Estimates, from a fitted model

Columns: ML-estimated fundamental band gap [eV]; ML-estimated static dielectric constant
Cs$_{0.6}$K$_{0.4}$P$_2$H$_5$O$_8$ (P-1) is 7.21, 5.5
Nb3Li0.05Cu0.95O8 is 1.54, 29.6
Pt$_{0.92}$Pd$_{0.08}$O$_2$ is 1.26, 13.9
KTa$_3$Te$_{1.95}$Se$_{0.05}$O$_{12}$ is 3.99, 38.8
Ta$_3$Sr$_2$KO$_{10}$ is 3.79, 42.6
La0.4Nd3.6Ti3O12 is 3.81, 41.0
Sb2S0.24Se2.76 is 1.16, 85
Rb2AgDy0.4Sb0.6Br6 is 2.30, 11.5
KS$_6$Pt$_2$Sb is 1.60, 12.5
ScCuCd$_{0.035}$Ca$_{0.015}$O$_2$ is 3.91, 11.6
BiCa$_2$PO$_6$ is 3.78, 14.0
LaP3Ru is 0.30, 26.1
ScCuP$_2$Se$_6$ is 1.52, 11.1
CoO$_3$Sn is 2.31, 11.7
Cd$_3$Ca$_3$Ge$_3$N$_8$ is 2.31, 14.7
Rb$_2$AgBi$_{0.1}$Sb$_{0.9}$Br$_6$ is 2.11, 13.3